Provenance: each value below was estimated by a machine-learned model emulating the named method, and none was calculated or measured. Some random noise has been added.

We consider a complex of the Ag-on-Ge substitution and Br substituting for Ge at nearest-neighbour separation in SiGe (F-43m), for which the estimated HSE06 pair stabilization energy (energy saved by combining two neutral defects into a neutral complex) is 1.5 eV.
For the binding energy for the nearest-neighbour configuration of one Fe atom in an interstitial position and a single O vacancy in monoclinic ZrO2 (remark: all defects neutral), the estimated HSE06 value is 1.5 eV.
With estimated HSE06, the pair binding energy (energy of the isolated neutral defects minus that of the neutral pair) for a defect pair in rutile GeO2 with substitutional Mn on the Ge site next to the O monovacancy is 1.8 eV.
System: a film of RuAl(110) on ζ-Fe2N-type W2C(101) with 1/3 ML of Cl at the interface (remark: this method has passed no lab check, and failed one on pairs that react); functional: estimated r2SCAN+rVV10; relaxed work of adhesion: about 0.7 J/m2.
As for AlF3(01-12) (rhombohedral trifluoride structure) coated with Cu(111), with 6.9 atoms/nm² of N at the boundary (remark: not checked against measurements), the film-substrate work of separation (including relaxation, with the impurity remaining on the surface where it is more stable) with estimated r2SCAN comes out at 0.5 J/m².
The entry for Ta occupying one In site and a single Sc interstitial in adjacent positions in the InGaAs2 (P-4m2) lattice records the estimated HSE06 pair binding strength (energy by which the neutral pair lies below its separate neutral constituents) as 0.7 eV.
For a vacancy decorated with three Be on adjacent substitutional sites in silicon with Li at an interstitial site attached (remark: all defects neutral), estimated HSE06 gives the incremental interstitial binding energy as 1.88 eV.
We report the estimated r2SCAN+rVV10 relaxed work of separation (cost per unit area of detaching the film, with the impurity on the more favourable face) for the interface between Al(001) and Al2O3(0001) (corundum structure) containing N at a coverage of 2/3 ML (remark: this method failed a lab check: a work of adhesion's change between two substrates) as 1.7 J/m2.
For the segregation energy for an extra Hf atom between lattice sites in the interfacial region of ZrSi (FeB type)/Si(110) (remark: an idealized interface), the estimated r2SCAN value is -2.3 eV.
For Bi at a site normally held by As and vanadium at a site normally held by Al in adjacent positions in the zinc-blende AlAs lattice, the neutral-state binding energy at the estimated HSE06 level of theory is about 0.53 eV.
The short answer is that the estimated r2SCAN best-site segregation energy (interface minus semiconductor interior) for substitutional Sb located at the Si(111)/Ti3Rh5 boundary (remark: an idealized interface) is -0.90 eV.
Our estimated r2SCAN estimate of the segregation energy per atom (most stable interface position minus a position inside the semiconductor) for a substitutional Mg atom sitting between the Sn film and the Si(001) surface (remark: an idealized interface) is -2.3 eV.
